We used a machine-learned model to estimate what the named method would give for every value below; these are not calculations or measurements. Some random noise has been added.

When the Na_{Be}-Nb_{i} associate in wurtzite BeO is treated with ML-predicted hybrid DFT (HSE06), the binding energy of the complex (neutral pair from neutral constituents, positive if bound) is about 8.7 eV.
With the ML-predicted hybrid DFT (HSE06) functional, the binding energy for neutral defects (energy released on pairing) for the Au-vacancy pair (Au_{i}–V_{S}) in 2H-moly disulfide works out to 2.7 eV.
According to ML-predicted r2SCAN+rVV10, the relaxed adhesion energy (work per area to split the interface, minimized over which surface keeps the impurity) for silica(101) (α-cristobalite type) covered first with 0.50 ML of Cl and then with silver(111) (remark: this method failed a lab check: a work of adhesion's change between two substrates) equals 0.3 J m⁻².
For a Co interstitial defect adjacent to a B interstitial defect in zincblende SiGe (F-43m, alloy with ordered site occupancy), the ML-predicted hybrid DFT (HSE06) pairing energy (neutral defects, energy cost of separating the pair) is 1.6 eV.
[ML-predicted hybrid DFT (HSE06)] The association energy for neutral pair from neutral constituents (positive means attraction) for the Te_Se–Au_i pair in cubic ZnSe is 0.33 eV.
We consider an overlayer of ruthenium(0001) on X1 oxyorthosilicate-structured lanthanum oxyorthosilicate (-101) with 6.9 atoms/nm² of Al at the buried interface (remark: this method failed a lab check: a work of adhesion's change between two substrates), for which the ML-predicted r2SCAN+rVV10 relaxed work of separation is about 1.33 J m⁻².
For the overall binding energy of a vacancy with three Sb and one Si on neighbouring lattice sites in diamond-cubic germanium (Fd-3m, cubic) (remark: all defects neutral), ML-predicted hybrid DFT (HSE06) yields 3.94 eV.
In the ML-predicted DFT (r2SCAN) description of a single vanadium interstitial where tantalum nitride (rock salt) meets germanium(111) (remark: an idealized interface), the interface segregation energy is -3.84 eV.
